Surrogate-model predictions for materials that may not exist (not first-principles results)

According to ML-r2SCAN+rVV10, Y-Bi-Sc-Hf-O-N glass (cation ratio Y:Bi:Sc:Hf = 33:27:23:17, N/(N+O) = 0.29) (remark: a learned potential made the glass) has a ρ of 6.7 g/cc.
At the ML-r2SCAN+rVV10 level, amorphous Al61Si24La15 oxide (remark: a learned potential made the glass) shows a ρ of 3.5 g/cc.
According to ML-DFT (r2SCAN), glassy Fe–Cr–B (66 at.% Fe, 5 at.% Cr and 29 at.% B) (remark: a learned potential made the glass) has a ρ of 7.1 g/cc.
According to ML-r2SCAN+rVV10, TaZnGaOx glass (Ta:Zn:Ga = 65:29:6) (remark: a learned potential made the glass) has a ρ of 7.2 g/cc.
According to ML-r2SCAN+rVV10, TiLaPbBiOx glass (Ti:La:Pb:Bi = 58:32:6:4) (remark: a learned potential made the glass) has a ρ of 5.4 g/cc.
At the ML-r2SCAN+rVV10 level, Hf-Li-O-N glass (cation ratio Hf:Li = 63:37, N/(N+O) = 0.3) (remark: a learned potential made the glass) shows a ρ of 8.1 g/cc.
At the ML-r2SCAN+rVV10 level, BTeOx glass (B:Te = 56:44) (remark: a learned potential made the glass) shows a ρ of 4.1 g/cc.
At the ML-r2SCAN+rVV10 level, SnZnZrOx glass (Sn:Zn:Zr = 63:28:9) (remark: a learned potential made the glass) shows a ρ of 6.3 g/cc.
According to ML-r2SCAN+rVV10, HfZrSiAlOx glass (Hf:Zr:Si:Al = 45:33:14:8) (remark: a learned potential made the glass) has a ρ of 6.7 g/cc.
At the ML-r2SCAN+rVV10 level, ZnTeInOx glass (Zn:Te:In = 61:24:15) (remark: a learned potential made the glass) shows a ρ of 5.8 g/cc.
According to ML-r2SCAN+rVV10, BaInSiOx glass (Ba:In:Si = 42:37:21) (remark: a learned potential made the glass) has a ρ of 5.4 g/cc.
At the ML-r2SCAN+rVV10 level, Bi–Ge–Te–S glass (31 at.% Bi, 10 at.% Ge, 48 at.% Te and 11 at.% S) (remark: a learned potential made the glass) shows a ρ of 6.1 g/cc.